Approximate values: calculated results with some random noise added.

The short answer is that the approximate r²SCAN+rVV10 with HSE06 band edges barrier height for electrons going from the bottom layer to the top layer for a HfS2/TeO2 van der Waals heterostructure is -2.36 eV.
The approximate r2SCAN prediction for the strongest segregation energy of a solid solution of lithium in tantalum at a temperature of 650 K is about -1.0 eV.
The approximate HSE06 functional places the binding energy (N_O^1- + H_i^1+ ⇌ (N_O–H_i)^0, energy cost of separating the pair) for N on O's site next to interstitial H in cubic Sc2O3 (Ia-3) at 1.2 eV.
For Al_Hf-Sr_Hf in ferroelectric orthorhombic HfO2 (remark: the host may rearrange around Al_Hf–Sr_Hf(-1)), approximate HSE06 gives the charge-state transition level (1-/3-) referenced to the VBM as 2.31 eV.
Density functional theory with approximate r2SCAN puts the metastable charge-state transition level (2-/3-) referenced to the VBM for C_Si-V_Si in beta-Si3N4 (P63/m, no. 176) (remark: the host may rearrange around C_Si–v_Si(-2); C_Si–v_Si can rearrange into a lower defect) at 2.49 eV.
The table lists the approximate r2SCAN charge-state transition level (2+/0) referenced to the VBM for V_O-V_Si in sinoite (Si2N2O) (remark: the host may rearrange around v_O–v_Si(+2); a lower state of v_O–v_Si(+2) may be missing) as about 0.8 eV.
The value we adopt for the approximate PBE0 binding energy (Si_Zn^2+ + V_Zn^2- ⇌ (Si_Zn–V_Zn)^0, energy cost of separating the pair) of Si on Zn's site next to a vacancy of Zn in wurtzite ZnO (P63mc) is 2.3 eV.
Approximate r2SCAN | migration of the vanadium interstitial in rock-salt MgO (charge state +2, unpaired electrons: 3) (remark: In r2SCAN a form with the displaced host atom further from the guest, or the host further rearranged, lies up to 0.2 eV below the lowest compact form) | migration barrier for 3D diffusion | 0.97 eV
The approximate r²SCAN+rVV10 with HSE06 band edges barrier height for holes going from the bottom layer to the top layer for a GeI2/HfNBr van der Waals heterostructure (remark: this method failed a lab check: barrier for holes) is about -0.81 eV.
The approximate r²SCAN+rVV10 with HSE06 band edges barrier height for electrons going from the substrate to the film for the tetragonal AgAuF4(100)/orthorhombic SrBi2Ta2O9(100) heterojunction is -1.36 eV.
The approximate r2SCAN prediction for the diffusional activation energy of vacancy-assisted diffusion of substitutional Cr on Ta sites in bcc Ta is about 3.68 eV.
If approximate r²SCAN+rVV10 with HSE06 band edges is used for the orthorhombic Ta3N5(110)/rhombohedral B6O(01-12) heterojunction, the resulting barrier height for holes going from the film to the substrate is about -0.6 eV.
Modelling Sn substituting for Si in atomic plane 4 of the interface between amorphous Ti0.33(Si,Ge)0.67 and Si0.5Ge0.5 (site 2, 4 Si nearest neighbours, sample 3) with approximate HSE06 + SOC, one finds that the n-SBH change is about 0.07 eV.
Note that the approximate r2SCAN segregation energy from bulk Si for interstitial F at the GaP/Si(001) interface (0.84×10¹⁴ per cm²) is about -0.5 eV.
